crystal, symmetry, system, theory, ionization energy [eV]
kilchoanite (tricalcium disilicate), -, "(112) slab, from the bulk band edges", ML-r2SCAN meta-GGA, 6.1
Be2SiO4, P-42m, "(001) surface, from the bulk band edges", ML-r2SCAN meta-GGA, 7.7
monoclinic RbCa2Cl5, C2/m, "(100) slab, from the bulk band edges", ML-r²SCAN+rVV10, 7.2
orthorhombic Ca4PNSe, Cmcm, "(001) slab, from the bulk band edges", ML-HSE06 hybrid DFT, 2.7
orthorhombic K3RbHf2O6, P212121, "(021) slab, from the bulk band edges", ML-r2SCAN meta-GGA, 4.1
monoclinic Rb2CaSn2S4, C2/m, "(101) slab, from the bulk band edges", ML-r²SCAN+rVV10, 3.9
cubic calcia (CaO), Fm-3m, "(110) slab, from the bulk band edges", ML-HSE06 hybrid DFT, 5.1
cubic ZrPdSn, F-43m, "(110) slab, from the bulk band edges", ML-r2SCAN meta-GGA, 4.4
K2Pd3O4, Immm, "(013) surface, from the bulk band edges", ML-r2SCAN meta-GGA, 3.8
Cu2MgNb2O8, C2/m, "(201) surface, from the bulk band edges", ML-r²SCAN+U, 7.1
orthorhombic ordered Ba0.75Sr0.25Te, Cmmm, "(201) slab, from the bulk band edges", ML-r2SCAN meta-GGA, 4.5
rhombohedral BaMn(SeO4)2, R-3, "(2-1-112) slab, from the bulk band edges", ML-HSE06 hybrid DFT, 7.8